Estimates, from a fitted model

# ML-estimated volume per atom [Å³]; ML-estimated formation enthalpy [eV/atom]
Na2H2PtC4N4O: 14.79, -0.27
Ba<sub>9</sub>Gd<sub>2</sub>Si<sub>4</sub>As<sub>2</sub>O<sub>25</sub>: 15.87, -3.2
K<sub>2</sub>SbAgSe<sub>4</sub>: 29.9, -0.68
KCrN<sub>2</sub>O<sub>7</sub>: 13.22, -1.0
Y<sub>7</sub>Co<sub>16</sub>: 15.49, -0.21
Zn<sub>12</sub>Ge<sub>17</sub>(Ga<sub>4</sub>O<sub>29</sub>)<sub>2</sub>: 11.16, -2.0
GeP<sub>2</sub>C<sub>6</sub>I<sub>2</sub>O<sub>16</sub> (P-1, #2): 16.77, -1.4
H<sub>14</sub>GeS<sub>2</sub>C<sub>4</sub>N<sub>8</sub>F<sub>6</sub>: 10.46, -0.59